Machine-learning estimates for known or invented materials (not calculations)

Compound & Space group & System & Functional & Remark & Result \\
\hline
Pd3Te4 & R-3m & (0001) surface & ML-RPBE & - & adsorption energy of H by RPBE 0.4 eV \\
TaAg$_3$Te$_3$Se & P$\bar{4}$2m & temp. 300 K & ML-r2SCAN & - & isotopically pure lattice thermal conductivity 1.8 W/(m K) \\
GaGe$_4$V$_{20}$S$_{40}$ & I$\bar{4}$ & S vacancy defect (Va$_{S}$) & ML-r²SCAN+rVV10 with HSE06 band edges & further charges may be stable & transition level above valence band (0/-1) 1.0 eV \\
2L-ZnIn$_2$Se$_4$ (SG 186) & - & - & ML-r²SCAN+rVV10 & this method failed a lab check & work of separation 0.34 J/m² \\